Learned estimates of DFT results for possibly hypothetical materials

ZrTiIr2Be2Al2 (P-4m2) by ML-DFT-r2SCAN -> S-wave velocity V_S 2.99 km/s
rhombohedral Ta2MoTe2Se4 (R3m, #160) by ML-r²SCAN+rVV10 -> S-wave velocity V_S 1.81 km/s
orthorhombic Ca2Ir2GaGe (Amm2, #38) by ML-DFT-r2SCAN -> S-wave velocity V_S 2.44 km/s
SrMnRhAs2 (I-4m2) by ML-DFT-r2SCAN -> S-wave velocity V_S 2.04 km/s
monoclinic La6Ga2Se (P2_1/c, #14) by ML-DFT-r2SCAN -> S-wave velocity V_S 1.68 km/s
triclinic C12H12N2O16Eu2 (P-1, #2) by ML-r²SCAN+rVV10 -> S-wave velocity V_S 2.33 km/s
orthorhombic Sc3IrIn (Fmmm, #69) by ML-DFT-r2SCAN -> S-wave velocity V_S 1.84 km/s
hexagonal SrGaSi4N7 (P6_3mc, #186) by ML-DFT-r2SCAN -> S-wave velocity V_S 5.52 km/s
SnNiIr (Imma) by ML-DFT-r2SCAN -> S-wave velocity V_S 2.41 km/s
monoclinic Pd2Cd3 (P2/m, #10) by ML-r²SCAN+rVV10 -> S-wave velocity V_S 1.75 km/s
cubic Zr7Si2Ge (I-43m, #217) by ML-DFT-r2SCAN -> S-wave velocity V_S 2.94 km/s
monoclinic Ca2Pd2Sn3 (C2/m, #12) by ML-DFT-r2SCAN -> S-wave velocity V_S 2.10 km/s
triclinic SiSb4Mo2PtN6O6 (P1, #1) by ML-r²SCAN+U -> S-wave velocity V_S 2.53 km/s
hexagonal LaPdGa (P-6m2, #187) by ML-DFT-r2SCAN -> S-wave velocity V_S 1.48 km/s
tetragonal ThSe (I4_1md, #109) by ML-DFT-r2SCAN -> S-wave velocity V_S 2.13 km/s
tetragonal Sc2MgZn2 (P4/mbm, #127) by ML-DFT-r2SCAN -> S-wave velocity V_S 3.17 km/s
RaNi2Sb2Se6 (P-1) by ML-r²SCAN+rVV10 -> S-wave velocity V_S 1.46 km/s
YAuIn2 (I4/mmm) by ML-DFT-r2SCAN -> S-wave velocity V_S 1.89 km/s
rhombohedral NaZr2AsTe2 (R-3m, #166) by ML-r²SCAN+rVV10 -> S-wave velocity V_S 2.42 km/s
GaRh28Au3 (Fm-3m) by ML-DFT-r2SCAN -> S-wave velocity V_S 3.05 km/s
orthorhombic Pr4Gd2W6O21 (Pmm2, #25) by ML-r²SCAN+U -> S-wave velocity V_S 3.03 km/s
orthorhombic SmRhIn2 (Cmcm, #63) by ML-DFT-r2SCAN -> S-wave velocity V_S 1.81 km/s
Mn3Al3Fe16GeRu (P2/m) by ML-DFT-r2SCAN -> S-wave velocity V_S 2.98 km/s
Y3BiI3F9 (P1) by ML-r²SCAN+rVV10 -> S-wave velocity V_S 1.94 km/s
cubic Zr4SiAl5 (Pm-3, #200) by ML-DFT-r2SCAN -> S-wave velocity V_S 3.90 km/s
hexagonal Sr6TiIn4Ni2SnIr4 (P-6m2, #187) by ML-DFT-r2SCAN -> S-wave velocity V_S 1.79 km/s
tetragonal Ru3Ga2 (P4/mbm, #127) by ML-DFT-r2SCAN -> S-wave velocity V_S 3.11 km/s
CaMnTiAl2 (I-4m2) by ML-DFT-r2SCAN -> S-wave velocity V_S 3.42 km/s
CuV3(CrPt4)4 (Pm) by ML-r²SCAN+U -> S-wave velocity V_S 2.42 km/s
tetragonal Tb2PbTe (I4_1/amd, #141) by ML-DFT-r2SCAN -> S-wave velocity V_S 2.06 km/s
orthorhombic Ag2PtSe2S (Cmc2_1, #36) by ML-DFT-r2SCAN -> S-wave velocity V_S 1.43 km/s
cubic NdRh3N (Pm-3m, #221) by ML-DFT-r2SCAN -> S-wave velocity V_S 2.56 km/s